Machine-learning estimates, not calculations

- SiC in P63mc, Re migration by the interstitial mechanism, 4H, charge +1: estimated hybrid DFT (HSE06) migration barrier 3.07 eV
- β-gallium(III) oxide in C2/m, No. 12, diffusion of gallium-site barium via gallium vacancies, net charge -4: ML-hybrid DFT (HSE06) migration barrier 2.43 eV
- Si in Fd-3m, Hf migration by the vacancy mechanism, diamond-cubic, on Si's site, paired with a vacancy of Si, charge -1: surrogate DFT (r2SCAN) migration barrier 2.26 eV
- SnO2 in P42/mnm, Ta migration by the interstitial mechanism, rutile, charge +4: surrogate hybrid DFT (HSE06) migration barrier 1.33 eV
- fcc iridium in Fm-3m, No. 225, diffusion of iridium-site rhenium via iridium vacancies: ML-estimated DFT (r2SCAN) migration barrier 2.64 eV
- α-quartz germania in P3121, No. 152, hydrogen hopping between interstitial positions, singly negative: ML-predicted DFT (r2SCAN) migration barrier 0.67 eV
- rock-salt magnesia in Fm-3m, No. 225, chlorine hopping between interstitial positions, singly positive: estimated DFT (r2SCAN) migration barrier 1.62 eV
- bcc molybdenum in Im-3m, No. 229, diffusion of molybdenum-site sulfur via molybdenum vacancies: ML-estimated DFT (r2SCAN) migration barrier 1.42 eV
- tetragonal zirconium dioxide in P42/nmc, No. 137, diffusion of zirconium-site strontium via zirconium vacancies, net charge -6: ML-DFT (r2SCAN) migration barrier 3.14 eV
- θ-aluminum oxide in C2/m, No. 12, phosphorus hopping between interstitial positions, singly positive: ML-estimated DFT (r2SCAN) migration barrier 0.64 eV
- wurtzite aluminum nitride in P63mc, No. 186, manganese hopping between interstitial positions, triply positive: estimated DFT (r2SCAN) migration barrier 2.25 eV
- zircon-type ZrSiO4 in I41/amd, No. 141, scandium hopping between interstitial positions, triply positive: ML-DFT (r2SCAN) migration barrier 0.52 eV
- tetragonal stannous oxide in P4/nmm, No. 129, diffusion of oxygen-site sulfur via oxygen vacancies, net charge 0: estimated DFT (r2SCAN) migration barrier 2.05 eV
- rhombohedral LAO in R-3c, No. 167, zirconium hopping between interstitial positions, doubly positive: ML-estimated DFT (r2SCAN) migration barrier 1.68 eV
- zinc-blende gallium antimonide in F-43m, No. 216, diffusion of gallium-site calcium via gallium vacancies, net charge -4: ML-DFT (r2SCAN) migration barrier 2.11 eV
- ordered zinc-blende Si0.5Ge0.5 in F-43m, No. 216, vanadium hopping between interstitial positions, singly negative: surrogate hybrid DFT (HSE06) migration barrier 1.38 eV
- zinc-blende cadmium telluride in F-43m, No. 216, molybdenum hopping between interstitial positions, triply positive: ML-DFT (r2SCAN) migration barrier 1.28 eV
- zinc-blende ZnTe in F-43m, No. 216, diffusion of zinc-site iron via zinc vacancies, triply negative: ML-estimated hybrid DFT (HSE06) migration barrier 1.26 eV
- diamond-cubic carbon in Fd-3m, No. 227, diffusion of carbon-site cadmium via carbon vacancies, doubly positive: ML-estimated DFT (r2SCAN) migration barrier 8.6 eV
- Si3N4 in P63/m, Cr migration by the interstitial mechanism, β-phase, charge 0: ML-DFT (r2SCAN) migration barrier 0.52 eV
- wurtzite gallium(III) nitride in P63mc, No. 186, tellurium hopping between interstitial positions, net charge 0: estimated DFT (r2SCAN) migration barrier 1.21 eV
- CaF2 in Fm-3m, S migration by the interstitial mechanism, fluorite-type, charge 0: estimated DFT (r2SCAN) migration barrier 0.62 eV
- fluorite-type cobalt disilicide in Fm-3m, No. 225, diffusion of silicon-site platinum via silicon vacancies: surrogate DFT (r2SCAN) migration barrier 2.02 eV
- Sc2O3 in Ia-3, Br migration by the interstitial mechanism, bixbyite, charge +1: ML-predicted DFT (r2SCAN) migration barrier 1.53 eV